Learned estimates of DFT results for materials that may not exist:

With ML-r2SCAN+rVV10, we obtain for Ba2CrInTe5 [Cmc2_1] an estimated band gap of 0.41 eV.

Calculations on W3PoTe12O48 [P-1] with ML-r2SCAN yield an estimated band gap of 1.79 eV.